Estimates for ideal, clean interfaces

Task: estimate the ML-predicted r²SCAN+rVV10 result for Pm-3n V3Si(111) on Fm-3m NbN(100).
Answer: work of separation per unit area 3.49 J m-2

Q: What does ML-predicted r²SCAN+rVV10 give for the cubic ScPd3 (110)/cubic FeRh (100) interface?
A: The work of separation per unit area is 3.71 J m-2.

Q: What does ML-predicted r²SCAN+rVV10 give for the orthorhombic V3B4 (001)/cubic Pd3Sn (111) interface?
A: The work of separation per unit area is 3.88 J m-2.

Q: What does ML-predicted r²SCAN+rVV10 give for the trigonal PdTe2 (0001)/cubic Tl2PtCl6 (111) interface (remark: this method failed a lab check: work of separation)?
A: The work of separation per unit area is 0.36 J m-2.

Q: What does ML-predicted r²SCAN+rVV10 give for Pm-3m ThRh3(111) on Fd-3m Si(111) (remark: this method failed a lab check: work of separation)?
A: The work of separation per unit area is 3.64 J m-2.

Q: What does ML-predicted r²SCAN+rVV10 give for the tetragonal MoO2 (101)/orthorhombic LaRh (001) interface?
A: The work of separation per unit area is 2.59 J m-2.

Task: estimate the ML-predicted r²SCAN+rVV10 result for the tetragonal TiGa3 (112)/hexagonal NbB2 (11-20) interface.
Answer: work of separation per unit area 3.29 J m-2

Task: estimate the ML-predicted r²SCAN+rVV10 result for Pm-3m YAg(110) on I4/mmm WSi2(101).
Answer: work of separation per unit area 2.96 J m-2

Q: What does ML-predicted r²SCAN+rVV10 give for the tetragonal MoO2 (101)/tetragonal CuAu (001) interface?
A: The work of separation per unit area is 2.21 J m-2.

Task: estimate the ML-predicted r²SCAN+rVV10 result for P4/mcc TaTe4(100) on P4/mbm Nb3Si2(100).
Answer: work of separation per unit area 2.16 J m-2

Task: estimate the ML-predicted r²SCAN+rVV10 result for the rhombohedral Ga2O3 (0001)/rhombohedral Bi2Se3 (0001) interface.
Answer: work of separation per unit area 0.39 J m-2

Q: What does ML-predicted r²SCAN+rVV10 give for the cubic Rb2PbCl6 (110)/tetragonal RuIn3 (101) interface?
A: The work of separation per unit area is 1.4 J m-2.